Machine-learning estimates, not calculations

wurtzite GaN, first-neighbour pair formed by La at a site normally held by Ga and substitutional C on the N site
functional: ML-HSE06
remark: shallow levels aren't counted
transition level for 0/-1 relative to the VBM: 1.55 eV

cubic Cu2O (Pn-3m, cubic), interstitial Be adjacent to interstitial vanadium
functional: estimated DFT-HSE06
remark: shallow levels aren't counted
charge-state transition level (2+/1+) referenced to the VBM: 0.71 eV